Predictions of a model fitted to DFT for possibly hypothetical materials.

Calculations on tin (100)/sodium oxide (110) with ML-r2SCAN+rVV10 (remark: this method failed a lab check) yield an interfacial work of separation of 0.9 J m⁻².